Al₀.₈Ca₀.₂O₁.₄/1L WS₂ insulator-semiconductor interface
functional: ML-r2SCAN with hybrid band edges
remark: a learned potential made the glass; this method failed a lab check
electron barrier: 2.40 eV

Na₃Li₃V₂F₁₂ (space group P1̄)
functional: ML-r2SCAN+U
mean electron mass: 48 electron masses